Surrogate-model predictions for real and hypothetical materials

## MgLa(InO3)2 (space group C2/c)
ML-DFT (r2SCAN) results
Young's modulus E: 106 GPa

## Cs3K3RbP (space group Imma)
ML-DFT (r2SCAN) results
Young's modulus E: 9.8 GPa

## RbAs5Te14 (space group C2/c)
ML-r²SCAN+rVV10 results
Young's modulus E: 23.1 GPa

## ordered Nb2In0.5Al0.5C (space group P-6m2)
ML-DFT (r2SCAN) results
Young's modulus E: 278 GPa

## Tb5BS4 (space group I4/m)
ML-r²SCAN+rVV10 results
Young's modulus E: 162 GPa

## Y2Hf9N13 (space group P21/m)
ML-DFT (r2SCAN) results
Young's modulus E: 344 GPa

## CaU3Ge9PAu (space group R-3)
ML-DFT (r2SCAN) results
Young's modulus E: 120 GPa

## TiFeNiGe (space group F-43m)
ML-DFT (r2SCAN) results
Young's modulus E: 190 GPa

## BaLaPd4Al2 (space group P-6m2)
ML-DFT (r2SCAN) results
Young's modulus E: 68 GPa

## BiCu8O4(PO4)3F4 (space group P1)
ML-r²SCAN+U results
Young's modulus E: 95 GPa

## HfTa2W4 (space group C2/m)
ML-DFT (r2SCAN) results
Young's modulus E: 236 GPa

## Rb3LiMn2InF11 (space group C2/m)
ML-r²SCAN+U results
Young's modulus E: 63 GPa

## Y5C (space group P-6m2)
ML-DFT (PBEsol) results
Young's modulus E: 72 GPa

## Ca3MoN3 (space group Cmcm)
ML-DFT (PBEsol) results
Young's modulus E: 131 GPa

## SrWP (space group Pccm)
ML-r²SCAN+rVV10 results
Young's modulus E: 101 GPa

## La2Mn2FePt3 (space group P-3)
ML-DFT (r2SCAN) results
Young's modulus E: 75 GPa

## ordered Mg0.75Cd0.25Pd4Rh4 (space group P-1)
ML-DFT (r2SCAN) results
Young's modulus E: 206 GPa

## CaFe4Ge2 (space group Pnnm)
ML-DFT (r2SCAN) results
Young's modulus E: 135 GPa

## KLuMgF6 (space group P21/m)
ML-DFT (r2SCAN) results
Young's modulus E: 89 GPa

## NaLaPt2O4 (space group P42/mmc)
ML-DFT (r2SCAN) results
Young's modulus E: 107 GPa

## Au4Ag4Cd3 (space group P63/mmc)
ML-DFT (r2SCAN) results
Young's modulus E: 68 GPa

## MgHfNb4C6 (space group R-3m)
ML-DFT (r2SCAN) results
Young's modulus E: 455 GPa

## Zr2CrP2 (space group I-4m2)
ML-DFT (r2SCAN) results
Young's modulus E: 222 GPa

## TiRuRhIr (space group Pmmm)
ML-DFT (r2SCAN) results
Young's modulus E: 367 GPa